Calculated results with some random noise added

With approximate DFT-HSE06, we obtain for an In–Sc defect pair (In_Hf–Sc_Hf) in monoclinic HfO2 in P21/c, no. 14 (remark: the host may rearrange around In_Hf–Sc_Hf(+1); the host may rearrange around In_Hf(+1); the host may rearrange around Sc_Hf(+1)) a complex binding energy (> 0 is attractive) for Fermi level at the host's own trapped hole's level of 0.35 eV.